Surrogate-model predictions

Si3N4 (space group P63/m), Ge migration by the interstitial mechanism, β-phase, charge +1 by ML-predicted r2SCAN meta-GGA -> migration barrier 0.09 eV
SnO2 (space group P42/mnm), Mo migration by the vacancy mechanism, rutile, on Sn's site, paired with a vacancy of Sn, charge -2 by ML-estimated HSE06 hybrid DFT -> migration barrier 3.87 eV
Ni (nickel), vacancy-mediated lutetium diffusion on the nickel sublattice by estimated r2SCAN meta-GGA -> migration barrier 1.53 eV
corundum alumina, interstitial zirconium diffusion, net charge 0 by ML-estimated r2SCAN meta-GGA -> migration barrier 2.2 eV
anatase titanium dioxide, interstitial fluorine diffusion, singly negative by ML-predicted r2SCAN meta-GGA -> migration barrier 0.49 eV
Si (silicon), interstitial silver diffusion, doubly positive by estimated HSE06 hybrid DFT -> migration barrier 0.61 eV
SiC (space group P63mc), Ca migration by the vacancy mechanism, 4H, on C's site, paired with a vacancy of C, charge 0 by ML-r2SCAN meta-GGA -> migration barrier 4.25 eV
α-quartz germanium dioxide, vacancy-mediated carbon diffusion on the oxygen sublattice, doubly positive by ML-predicted r2SCAN meta-GGA -> migration barrier 2.76 eV
hexagonal lanthanum oxide, vacancy-mediated tellurium diffusion on the oxygen sublattice, net charge 0 by ML-estimated r2SCAN meta-GGA -> migration barrier 3.04 eV
SiGe (space group F-43m), Co migration by the interstitial mechanism, ordered zinc-blende, charge -1 by estimated r2SCAN meta-GGA -> migration barrier 0.55 eV
rock-salt tantalum carbide, vacancy-mediated platinum diffusion on the carbon sublattice by estimated r2SCAN meta-GGA -> migration barrier 5.66 eV
bulk 2H-tungsten diselenide, interstitial zirconium diffusion, net charge 0 by ML-estimated r2SCAN meta-GGA -> migration barrier 1.77 eV